Machine-learning estimates for real and hypothetical materials (not calculations):

1. Ga0.4375In0.5625As/In0.1875Al0.8125As0.8125Sb0.1875 heterostructure on GaSb(001): ML-HSE06 + SOC (remark: this method failed a lab check) valence band offset Ev(In0.5625Ga0.4375As) − Ev(In0.1875Al0.8125As0.8125Sb0.1875) 0.17 eV
2. Ru4WSc2Lu (space group No. 123): ML-r2SCAN meta-GGA modulus of elasticity in shear 92 GPa
3. IrRh4Y5 (space group No. 123): ML-r2SCAN meta-GGA E_f -0.89 eV/atom
4. melt-quenched amorphous Se0.72S0.18Si0.1: an ML model of a learned potential ρ 3.42 g cm⁻³
5. SbHCl2 (space group No. 160): ML-HSE06 hybrid DFT predicted Eg 3.62 eV
6. CdCuAgSiTe4 (space group No. 82), vanadium atom occupying a Cu lattice site, at the allowed chemical potentials that minimize its formation energy: ML-r²SCAN with HSE06 band edges (remark: further charges may be stable) formation energy (EF = Eg/2) 1.75 eV
7. Au3Zr3Mg2 (space group No. 193): ML-r2SCAN meta-GGA E_f -0.55 eV/atom
8. AuCaI6 (space group No. 12): ML-HSE06 hybrid DFT predicted Eg 0.69 eV
9. Al(001) deposited on Sr-terminated SrHfO3(010): ML-r²SCAN+rVV10 with HSE06 band edges electron Schottky barrier 1.44 eV
10. AgMnIn4 (space group P4/nbm), (001) surface: ML-r2SCAN meta-GGA vacuum work function 4.12 eV
11. Al2Re2PrC (space group No. 123): ML-r2SCAN meta-GGA intraband plasma frequency 3.82 eV
12. MgSe/Ga0.3125In0.6875P heterostructure on GaAs(110): ML-HSE06 + SOC (remark: this method failed a lab check) valence band offset Ev(MgSe) − Ev(In0.6875Ga0.3125P) -1.36 eV
13. IrCrMgS4 (space group No. 74): ML-r2SCAN meta-GGA modulus of elasticity in shear 37.1 GPa
14. Lu2Cu2O2SeS (space group P4mm): ML-r2SCAN meta-GGA effective hole mass 0.95 m_0
15. germanium(IV) nitride (space group No. 159), C atom occupying a N lattice site (CN): ML-HSE06 hybrid DFT (remark: further charges may be stable) trap level Et − Ev (+/0) 1.37 eV
16. Cd4SiSn3Sb6P2 (space group No. 5): ML-r²SCAN+rVV10 mean κ_lat at 300 K with no phonon–isotope scattering (r2SCAN phonon BTE) 3.3 W m⁻¹ K⁻¹